# Approximate values from a learned model for possibly hypothetical materials (not simulated directly)

ML-r2SCAN on a learned potential's paths run on Ba3Sc2O6 in I4/mmm, Ba migration by the vacancy mechanism, charge: 2, path: the easiest finished: activation energy for migration = 1.42 eV